ML-r2SCAN with HSE06 band edges gives Al on Si's site in CaSiN2 in Pbca (remark: further charges may be stable) an acceptor level (0/-1) above Ev of 0.63 eV.